Surrogate-model predictions

Formula  Symmetry  System  Functional  Remark  Result
wurtzite AlN  P63mc  Ni_Al-C_i complex  ML-HSE06  shallow levels aren't counted  transition level for -3/-4 relative to the VBM 5.41 eV
HfO2  Pca21  single Be interstitial immediately neighbouring W on the Hf sublattice  surrogate HSE06  shallow levels aren't counted  transition level above valence band (-3/-4) 5.3 eV